Machine-learning estimates, not calculations

ML-r2SCAN predicts that Nb on the Cd site paired with a Cd vacancy, q = -2 in CdTe (zinc-blende) has an activation energy for migration of 1.45 eV.
ML-estimated HSE06 predicts that the nearest-neighbour pair of the Ca_Y substitutional defect and a single W atom replacing Y in cubic Y2O3 [Ia-3] has a binding energy for Ca_Y(-1) + W_Y(0) → Ca_Y–W_Y(-1) of 0.15 eV.
ML-HSE06 gives a complex of Ge substituting for Ti and a Sr atom at an interstitial site in tetragonal SrTiO3 a binding energy (positive if they attract) (Ge_Ti(0) + Sr_i(+2) → Ge_Ti–Sr_i(+2)) of 0.08 eV.
ML-estimated HSE06 predicts that N on O's site next to Re on Zr's site in monoclinic ZrO2 (remark: shallow levels aren't counted) has a +1/0 charge-state transition energy above the VBM of 3.26 eV.
estimated HSE06 gives a complex of a Te_C substitution and titanium on the silicon site in 4H-SiC a stabilization energy of the pair in Te_C(+1) + Ti_Si(0) → Te_C–Ti_Si(+1) of 1.33 eV.
estimated HSE06 gives an interstitial N atom and Ge substituting for In on neighbouring sites in bixbyite In2O3 a binding energy of the +3 complex of -0.26 eV.
surrogate HSE06 predicts that Bi replacing a Si atom paired with a Be_i interstitial in diamond cubic Si [Fd-3m] has a neutral-state association energy of 0.46 eV.
ML-estimated HSE06 predicts that the C_i defect directly beside Mg occupying one Si site in β-Si3N4 [P63/m] (remark: shallow levels aren't counted) has a (+1/0) level measured from the valence band maximum of 0.77 eV.